Surrogate-model predictions

Crystal	Theory	Remark	Result
LaMg3 (111)/MgB9N (0001) junction	ML-r2SCAN+rVV10	this method failed a lab check: work of separation	interface separation energy 2.52 J m⁻²
GdSb (100)/MgO (100) junction	ML-r2SCAN+rVV10	this method failed a lab check: work of separation	interface separation energy 0.74 J m⁻²
Pd (111) in contact with C49-structured TiSi2 (010)	ML-r2SCAN+rVV10	this method has passed no lab check, and failed one on pairs that react	work of interfacial separation per unit area 4.58 J m⁻²
MgB2 (10-11)/HfMo2 (110) junction	ML-r2SCAN+rVV10	-	interface separation energy 4.01 J m⁻²